Machine-learning estimates, not calculations

baddeleyite (zirconium dioxide), O$_{\mathrm{i}}$–Na$_{\mathrm{Zr}}$ center; ML-hybrid DFT (HSE06); E$_{b}$ for Na$_{\mathrm{Zr}}^{-}$ + O$_{\mathrm{i}}^{2+}$ → (Na$_{\mathrm{Zr}}$-O$_{\mathrm{i}}$)$^{+}$ (> 0 is attractive) 1.73 eV
β-Si3N4 (P63/m), Li on Si's site next to Zr on Si's site; ML-estimated hybrid DFT (HSE06); E$_{b}$ for Li$_{\mathrm{Si}}^{3-}$ + Zr$_{\mathrm{Si}}^{0}$ → (Li$_{\mathrm{Si}}$-Zr$_{\mathrm{Si}}$)$^{3-}$ (> 0 is attractive) 0.44 eV